According to ML-HSE06, cubic Sr2MnTiO6(111) surface [Fm-3m] (from the bulk band edges) has an ionization energy of 5.16 eV.

According to ML-HSE06+SOC, InP0.6875Sb0.3125/AlAs0.125Sb0.875 on GaSb(001) (remark: this method failed a lab check) has a conduction band offset (second layer relative to the first layer) of 0.97 eV.

According to ML-r2SCAN+rVV10, Rb2KMg2F7 [P-1] has an effective hole mass of 12.7 mₑ.

According to ML-r²SCAN, hexagonal UFe6Ge6 [P6/mmm] has a predicted band gap of 0.00 eV.

At the ML-r2SCAN+rVV10 level, PtTe2/monolayer SnS2 shows an ideal work of separation (unrelaxed) of 0.26 J/m2.

According to ML-r²SCAN, orthorhombic Gd2Co2In(061) surface [Cmmm] has a work function φ of 3.54 eV.

According to ML-RPBE, orthorhombic Nb2B3(110) surface [Immm] has a sulfur adsorption energy calculated with the RPBE functional of -2.04 eV.

At the ML-r²SCAN level, a-AlZrLaON (32.5 at.% Al, 7 at.% Zr, 1.6 at.% La, 45.9 at.% O and 12.9 at.% N) (remark: a learned potential made the glass) shows a static relative permittivity of 12.5.

At the ML-r2SCAN+rVV10 level, a-ZrHfAlON (28.3 at.% Zr, 8.7 at.% Hf, 4.6 at.% Al, 13.4 at.% O and 45 at.% N) (remark: a learned potential made the glass) shows a per-atom formation energy of -2.12 eV/atom.

According to ML-r2SCAN+rVV10, rhombohedral HfTa2Pt2F [R-3m] has a bulk modulus B0 of 172 GPa.

At the ML-r2SCAN+rVV10 with HSE06 band edges level, Ta(100)/monolayer BiOBr (remark: this method failed a lab check) shows a Schottky barrier Φn of -0.75 eV.

According to ML-HSE06, Cu5AlO4 [I-42m] has a predicted band gap of 1.47 eV.

According to ML-r2SCAN+rVV10, Ti5Si3(10-10) on a V3S(101) substrate (remark: this method failed a lab check) has a work per unit area to separate the interface into two free surfaces of 4.23 J/m2.

According to ML-r2SCAN+rVV10, monoclinic Rb2S11 [C2] has a predicted band gap of 1.87 eV.

At the ML-r²SCAN level, a Ni2Si/BP(001) stack shows an interface energy of 1.50 J/m2.

According to ML-r2SCAN+rVV10, a-HfSiBON (17.4 at.% Hf, 11 at.% Si, 9.5 at.% B, 44.1 at.% O and 18 at.% N) (remark: a learned potential made the glass) has a per-atom formation energy of -2.61 eV/atom.

At the ML-r²SCAN level, tetragonal Ni2AuAl2 [P4/mbm] shows a G-modulus of 64 GPa.

At the ML-HSE06 level, the point defect Tb_Sr in monoclinic Sr3W2O9 [C2/c] (remark: further charges may be stable; 4f levels left out) shows a (0/+) level relative to the valence band maximum of 3.78 eV.

According to ML-r²SCAN, In6O5F8 [P321] has an effective hole mass of 8.2 mₑ.

At the ML-r2SCAN+rVV10 level, hexagonal Cs6K3GaP4 [P63/mmc] (at 300 kelvin) shows a lattice thermal conductivity without isotope scattering of 0.53 W/(m K).

At the ML-r²SCAN level, hexagonal MgCd2 [P6/mmm] shows a bulk modulus B0 of 51.5 GPa.

At the ML-r²SCAN level, monoclinic Ga2GeO5 [C2/m] shows a static dielectric constant of 10.3.

At the ML-r2SCAN+rVV10 with HSE06 band edges level, Cu2CdGeTe4(001) covered by LaZn(111) (remark: this method failed a lab check) shows a Schottky barrier Φn of 0.28 eV.

According to ML-r²SCAN, monoclinic Mg7CdZn16S24(10-1) surface [Pm] has a surface energy per unit area of 0.53 J/m2.